Approximate values: calculated results with some random noise added.

Going by approximate r2SCAN+rVV10 with HSE06 band edges, the hole barrier from the lower sheet into the upper for monolayer BiClTe stacked on monolayer MgPSe3 (remark: this method failed a lab check: barrier for holes) should be -0.1 eV.
With exchange and correlation described by approximate r2SCAN+rVV10 with HSE06 band edges, the hole barrier from the lower sheet into the upper for monolayer BiTeI stacked on monolayer InSe (remark: this method failed a lab check: barrier for holes) is about -0.51 eV.
The approximate r2SCAN+rVV10 with HSE06 band edges prediction for the hole barrier from the lower sheet into the upper of monolayer Bi2Te3 stacked on monolayer ZrS2 (remark: this method failed a lab check: barrier for holes) is -1.57 eV.
For the hole barrier from the lower sheet into the upper for monolayer PtSe2 stacked on monolayer SnSe2 (remark: this method failed a lab check: barrier for holes), the approximate r2SCAN+rVV10 with HSE06 band edges value is about -0.92 eV.
Based on approximate r2SCAN+rVV10 with HSE06 band edges, the hole barrier from the lower sheet into the upper for GaSe on WTe2 (remark: this method failed a lab check: barrier for holes) is estimated at about 1.69 eV.
Q: What is the approximate r2SCAN+rVV10 with HSE06 band edges hole barrier from the lower sheet into the upper for monolayer SnSe2 stacked on monolayer In2Se3-oct (remark: this method failed a lab check: barrier for holes)? A: about -0.6 eV.
The hole barrier from the lower sheet into the upper for YOI on SnO (remark: this method failed a lab check: barrier for holes), according to approximate r2SCAN+rVV10 with HSE06 band edges, is about 0.3 eV.
The approximate r2SCAN+rVV10 with HSE06 band edges functional places the hole barrier from the lower sheet into the upper for monolayer PdS2 stacked on monolayer MoSe2 (remark: this method failed a lab check: barrier for holes) at 0.67 eV.
The table lists the approximate r2SCAN+rVV10 with HSE06 band edges hole barrier from the lower sheet into the upper for monolayer Bi2Te2Se stacked on monolayer MgPSe3 (remark: this method failed a lab check: barrier for holes) as -1.33 eV.
The approximate r2SCAN+rVV10 with HSE06 band edges number for the hole barrier from the lower sheet into the upper of monolayer Bi2Te2S stacked on monolayer MoO3 (remark: unreliable, as it has next to no gap; this method failed a lab check: barrier for holes) is about -2.4 eV.
For Sb2Te3 on ZrNCl (remark: this method failed a lab check: barrier for holes), the hole barrier from the lower sheet into the upper at the approximate r2SCAN+rVV10 with HSE06 band edges level of theory is -2.6 eV.
Turning to MoSeS on Mo0.75W0.25S2 (remark: this method failed a lab check: barrier for holes), the approximate r2SCAN+rVV10 with HSE06 band edges hole barrier from the lower sheet into the upper amounts to about 0.62 eV.
With approximate r2SCAN+rVV10 with HSE06 band edges, the hole barrier from the lower sheet into the upper for monolayer MoSeTe stacked on monolayer Bi2Se3 (remark: unreliable, as it has next to no gap; this method failed a lab check: barrier for holes) is about -1.35 eV.
Approximate r2SCAN+rVV10 with HSE06 band edges hole barrier from the lower sheet into the upper for monolayer LaOBr stacked on monolayer HfSSe (remark: this method failed a lab check: barrier for holes): 1.29 eV.
